- Ba2TiO4 (P21/c), Nb on Ti's site: ML-HSE06 (remark: further charges may be stable) ε(0/-) − Ev 4.81 eV
- BSc₃N₄ (#31), Be-on-B substitution (Be_B): ML-r²SCAN with HSE06 band edges (remark: further charges may be stable) ε(0/-) − Ev 0.15 eV